Values estimated by a neural network for materials that may not exist (not calculations).

Calculations on a-Si–Y–O (19.8 at.% Si, 16.2 at.% Y and 64 at.% O) with ML-r2SCAN with HSE06's shift (remark: a learned potential made the glass; this method failed a lab check) yield a predicted band gap energy by the Tauc method of 6.37 eV.
Calculations on RbBrCl (space group I4/mmm) with ML-r2SCAN+rVV10 yield a predicted bandgap energy of 2.53 eV.
With ML-r²SCAN, we obtain for a-Ga21La21Se58 (remark: a learned potential made the glass) a dielectric constant κ (static) of 18.5.
Calculations on Ba1 O2 Ra1 S2 Zr1 (space group C2/c) with ML-r²SCAN yield an ε_elec from r2SCAN of 4.78.
With ML-r2SCAN with hybrid band edges, we obtain for Sr0.6Ti0.4O1.4 on top of germanium (remark: a learned potential made the glass; this method failed a lab check) a conduction band offset (CBO, barrier for electrons) of 2.48 eV.
Calculations on Sc1 Te5 (space group P-1) with ML-HSEsol yield a predicted bandgap energy of 0.28 eV.
Calculations on La1 Sc6 Si1 Te7 (space group P63/mmc) with ML-r²SCAN yield a bulk modulus K of 61 GPa.
With ML-HSE06, we obtain for Na3Li3Y4O9 (space group P21/m) (remark: without LO-TO splitting) an ω_max(Γ) of 698 cm-1.
With ML-r²SCAN, we obtain for O5 Pb1 Sn3 (space group P21) (for T = 300 K) a lattice thermal conductivity without isotope scattering of 1.59 W/(m·K).
With ML-r2SCAN+D3, we obtain for amorphous S22As12Si66 (remark: a learned potential made the glass) a formation energy of -0.29 eV per atom.
With ML-r2SCAN with HSE06 band edges, we obtain for the Ga2AsP(001)/PtSn2 interface (remark: this method failed a lab check) a Schottky barrier height for electrons of 1.23 eV.
With ML-r²SCAN, we obtain for Er2 S2 Te1 (space group Pmmm) an ε_elec from r2SCAN of 6.54.
Calculations on Li3 Se8 Y3 Zr1 (space group R-3m) with ML-r²SCAN yield an effective mass of a hole (m*h) of 0.74 m₀.
Calculations on 1L tungsten diselenide supported on iridium oxide (110) with ML-r2SCAN+rVV10 with HSE06 band edges (remark: this method failed a lab check) yield a Schottky barrier height for electrons of 1.75 eV.
With ML-r²SCAN, we obtain for the (103) surface of Nb3Cu4Ga4 (space group Immm) an electron work function of 4.50 eV.
Calculations on a-Y0.48Zr0.2Bi0.17Al0.15O1.6 with ML-r2SCAN+rVV10 (remark: a learned potential made the glass) yield a formation energy of -3.33 eV per atom.
With ML-r2SCAN+rVV10, we obtain for a-Ge19Sb15Se66 (remark: a learned potential made the glass) a formation energy of -0.18 eV per atom.
Calculations on Ca7Co16WTe32 (space group P1) with ML-r²SCAN yield a bulk modulus K of 39.6 GPa.
With ML-r2SCAN+rVV10, we obtain for La2MgSr2 (space group Cmc21) a shear modulus of 10.9 GPa.
With ML-r2SCAN0, we obtain for CaSbF5 (space group P21212) (remark: without LO-TO splitting) an ω_max(Γ) of 572 cm-1.
Calculations on Cs3 Np2 Rb1 Se6 (space group C2/m) with ML-r2SCAN+rVV10 yield a shear modulus of 15.8 GPa.
With ML-r2SCAN+rVV10, we obtain for monolayer PtTe2 on Cd(10-10) a work of separation without relaxation of 0.52 J/m2.
With ML-r2SCAN with HSE06 band edges, we obtain for V_Cu in Be6 Cu1 Mg2 O9 (space group P-1) (in the growth limit that most favours this defect) (remark: further charges may be stable) a defect formation enthalpy with the Fermi energy at midgap of 1.43 eV.
With ML-r²SCAN, we obtain for Pd in dilute solid solution in cobalt metal (Co) (space group Fm-3m) a ΔH_sol (elemental solute reference) of 0.49 eV.